Estimates from a network trained on simulations for materials that may not exist (not first-principles results)

PbLa6O4(PO4)4 (space group P-1, triclinic) was studied in ML-r2SCAN meta-GGA (remark: without LO-TO splitting), where its highest Γ-point phonon frequency equals 1083 cm-1.
Within ML-r2SCAN+rVV10, AsSCl (space group P3m1) (remark: without LO-TO splitting) is found to have a highest Γ-point phonon frequency of 359 cm-1.
Within ML-r2SCAN meta-GGA, Tl2AgAl3Si3O12 (space group C2/c, monoclinic) (remark: without LO-TO splitting) is found to have a highest Γ-point phonon frequency of 1129 cm-1.
TlBeF3 (space group P21/c) was studied in ML-r2SCAN meta-GGA (remark: without LO-TO splitting), where its highest Γ-point phonon frequency equals 911 cm-1.
Within ML-r2SCAN+U, Ce3Th12Sn9O44 (space group R32, rhombohedral) (remark: without LO-TO splitting) is found to have a highest Γ-point phonon frequency of 677 cm-1.
YAlCTe (space group Pna21) was studied in ML-r2SCAN meta-GGA (remark: without LO-TO splitting), where its highest Γ-point phonon frequency equals 795 cm-1.
Within ML-r2SCAN0, KTlCaO3 (space group Cmcm) (remark: without LO-TO splitting) is found to have a highest Γ-point phonon frequency of 558 cm-1.
Within ML-r2SCAN+U, Ba2CoWO6 (space group P-1, triclinic) (remark: without LO-TO splitting) is found to have a highest Γ-point phonon frequency of 814 cm-1.
MgFeNb(P2O7)2 (space group P1) was studied in ML-r2SCAN+U (remark: without LO-TO splitting), where its highest Γ-point phonon frequency equals 1256 cm-1.
Within ML-r2SCAN meta-GGA, manganese(II) tungstate (MnWO4) (space group P-4, tetragonal) (remark: without LO-TO splitting) is found to have a highest Γ-point phonon frequency of 899 cm-1.
LaHfTaO6 (space group P2_12_12_1, orthorhombic) was studied in ML-HSE06 hybrid DFT (remark: without LO-TO splitting), where its highest Γ-point phonon frequency equals 844 cm-1.
Within ML-r2SCAN meta-GGA, Ti5CN4 (space group R-3m, rhombohedral) (remark: without LO-TO splitting) is found to have a highest Γ-point phonon frequency of 668 cm-1.
Within ML-r2SCAN meta-GGA, Sc2Se (space group C2/m) (remark: without LO-TO splitting) is found to have a highest Γ-point phonon frequency of 269 cm-1.
Within ML-HSE06 hybrid DFT, Na2SnC6 (space group P4/mmm, tetragonal) (remark: without LO-TO splitting) is found to have a highest Γ-point phonon frequency of 2059 cm-1.
Within ML-r2SCAN meta-GGA, SrRuF6 (space group R-3m, rhombohedral) (remark: without LO-TO splitting) is found to have a highest Γ-point phonon frequency of 629 cm-1.
Sr3Ca3TiO8 (space group P-1, triclinic) was studied in ML-r2SCAN meta-GGA (remark: without LO-TO splitting), where its highest Γ-point phonon frequency equals 599 cm-1.
tin carbide (SnC) (space group F-43m, cubic) was studied in ML-r2SCANh (remark: without LO-TO splitting), where its highest Γ-point phonon frequency equals 652 cm-1.
Within ML-r2SCAN meta-GGA, Mn3CoC (space group Pm-3m) (remark: without LO-TO splitting) is found to have a highest Γ-point phonon frequency of 638 cm-1.
Within ML-r2SCAN+U, Sb2(AsO4)Cl (space group P21/m) (remark: without LO-TO splitting) is found to have a highest Γ-point phonon frequency of 847 cm-1.
V6TcOsO12 (space group Fmm2, orthorhombic) was studied in ML-r2SCAN+U+rVV10 (remark: without LO-TO splitting), where its highest Γ-point phonon frequency equals 698 cm-1.
lithium calcium phosphate (LiCaPO4) (space group P6_3, hexagonal) was studied in ML-r2SCAN meta-GGA (remark: without LO-TO splitting), where its highest Γ-point phonon frequency equals 1121 cm-1.
La2MnO6 (space group C2/c, monoclinic) was studied in ML-r2SCAN+U (remark: without LO-TO splitting), where its highest Γ-point phonon frequency equals 888 cm-1.
Within ML-r2SCAN+U, SbMn(LaO3)2 (space group P-1, triclinic) (remark: without LO-TO splitting) is found to have a highest Γ-point phonon frequency of 629 cm-1.
Within ML-r2SCAN+rVV10, Ba4Bi4SeS9 (space group Pmmn) (remark: without LO-TO splitting) is found to have a highest Γ-point phonon frequency of 309 cm-1.